Al3 Ir1 Mo1 in P-62m was studied in ML-DFT-r2SCAN, where its free-carrier plasma frequency equals 4.28 eV. Co4 Sr1 Y8 in I4/m was studied in ML-r2SCAN+rVV10, where its free-carrier plasma frequency equals 1.56 eV. Within ML-DFT-r2SCAN, Cu4 Li9 Ni2 Pd9 in P21/m is found to have a free-carrier plasma frequency of 3.65 eV. Within ML-r2SCAN+U, Eu1 O4 Pr1 Ti1 in P21/c is found to have a free-carrier plasma frequency of 0.42 eV.